Values estimated by a neural network (not first-principles results).

## RbLiS (space group P4/nmm)
ML-r2SCAN+rVV10 results
vibrational free energy at 100 K: 31.3 meV atom⁻¹